Estimated by a model fitted to DFT

[ML-predicted r2SCAN+rVV10] Tl(0001) on MoO2(−101) (tugarinovite structure) (remark: this method has passed no lab check, and failed one on pairs that react): work of separation = 0.7 J/m2
[ML-predicted r2SCAN+rVV10] P4/mmm TaRu(101) on Pa-3 MgSe2(100) (remark: this method failed a lab check: work of separation): work of separation = 2.5 J/m2
[ML-predicted r2SCAN+rVV10] R-3m RbTbSe2(10-11) on top of P-3m1 Er2O2Se(0001): work of separation = 0.3 J/m2
[ML-predicted r2SCAN+rVV10] I4/m XeIF7(001) on top of I-42m Ag2ZnSnS4(001): work of separation = 0.2 J/m2
[ML-predicted r2SCAN+rVV10] P63/mmc PtSb(10-10) on top of Pnma CuSbS2(001) (remark: this method failed a lab check: work of separation): work of separation = 0.4 J/m2
[ML-predicted r2SCAN+rVV10] Im-3m Li(100) on top of Fd-3m NdPt2(100): work of separation = 2.4 J/m2
[ML-predicted r2SCAN+rVV10] R32 Ni3Se2(01-12) on top of R-3m B(01-12) (remark: this method failed a lab check: work of separation): work of separation = 2.1 J/m2
[ML-predicted r2SCAN+rVV10] Pn-3m SiC2N4(100) on top of I4/mmm OsAl2(001): work of separation = 1.2 J/m2
[ML-predicted r2SCAN+rVV10] Fm-3m LiI(100) on Pbca PdSe2(001): work of separation = 0.4 J/m2
[ML-predicted r2SCAN+rVV10] Imm2 Cu2GeTe3(121) on top of P63/mmc Ti3Al(10-10): work of separation = 3 J/m2
[ML-predicted r2SCAN+rVV10] P42/mnm ZnSb2O6(100) on top of Cmcm InI(010): work of separation = 0.6 J/m2
[ML-predicted r2SCAN+rVV10] F-43m ZnS(110) on top of Ibam SiS2(110): work of separation = 0.2 J/m2
[ML-predicted r2SCAN+rVV10] F-43m AlAs(111)A on top of P-3m1 Ge2As2Te5(0001): work of separation = 0.6 J/m2
[ML-predicted r2SCAN+rVV10] Fd-3m ZnGa2O4(100) on top of I-42m Cu2CdGeTe4(001): work of separation = 1 J/m2
[ML-predicted r2SCAN+rVV10] Fm-3m NbN(100) on top of P63mc CdS(11-20) (remark: this method failed a lab check: work of separation): work of separation = 0.9 J/m2
[ML-predicted r2SCAN+rVV10] Pm-3m Rb3AuO(110) on top of Fm-3m KH(100): work of separation = 0.2 J/m2
[ML-predicted r2SCAN+rVV10] Hf(0001) in contact with orthorhombic perovskite-type LaScO3(010) (remark: this method failed a lab check: a work of adhesion's change between two substrates): work of separation = 2.1 J/m2
[ML-predicted r2SCAN+rVV10] P42/mnm CoF2(100) on top of P31c Si3N4(10-10): work of separation = 1.9 J/m2
[ML-predicted r2SCAN+rVV10] Fm-3m Pt(100) on top of Pm-3m ThRh3(111): work of separation = 4.2 J/m2
[ML-predicted r2SCAN+rVV10] I4/mmm ZrAl3(001) on top of Fm-3m KBr(100) (remark: this method failed a lab check: work of separation): work of separation = 0.3 J/m2
[ML-predicted r2SCAN+rVV10] Fm-3m Co2MnSi(211) on top of P63/mmc WSe2(0001) (remark: this method failed a lab check: work of separation): work of separation = 0.8 J/m2
[ML-predicted r2SCAN+rVV10] P-6m2 GaSe(0001) on top of P-3m1 Nd2O3(0001): work of separation = 0.4 J/m2
[ML-predicted r2SCAN+rVV10] P63/mmc Ti(10-10) on top of P4/mmm MnPt(101): work of separation = 4.5 J/m2
[ML-predicted r2SCAN+rVV10] C2/m Hf2Te(001) on top of I-42d AgAlTe2(110) (remark: this method failed a lab check: work of separation): work of separation = 0.6 J/m2
[ML-predicted r2SCAN+rVV10] P63/mmc Ti2AlC(0001) on top of Pm-3m PdCu3(111): work of separation = 4.4 J/m2
[ML-predicted r2SCAN+rVV10] P-3m1 TiSe2(0001) on top of Fm-3m Au(111): work of separation = 0.8 J/m2
[ML-predicted r2SCAN+rVV10] P4/nmm NdOBr(001) on top of Pnma SrZrO3(010): work of separation = 0.5 J/m2
[ML-predicted r2SCAN+rVV10] Fm-3m AgBr(100) on top of Fm-3m Rb2Se(111): work of separation = 0.5 J/m2
[ML-predicted r2SCAN+rVV10] I-42m V3S(110) on top of P63/m LaBr3(11-20) (remark: this method failed a lab check: work of separation): work of separation = 0.8 J/m2
[ML-predicted r2SCAN+rVV10] Pm-3m ScPd3(110) on top of P-42m AgIn5Se8(001) (remark: this method failed a lab check: work of separation): work of separation = 1.6 J/m2
[ML-predicted r2SCAN+rVV10] Fd-3m Bi2Ir2O7(111) on top of Pm-3n Nb3Au(111): work of separation = 4.5 J/m2
[ML-predicted r2SCAN+rVV10] C2/m CuAl(10-1) on top of Fm-3m ErAs(100): work of separation = 1.7 J/m2